Surrogate-model predictions

Task: estimate the surrogate r2SCAN+rVV10 result for a cubic Cs2TeBr6(111)/rhombohedral Sb2Te3(0001) junction.
Answer: work of separation 0.2 J/m²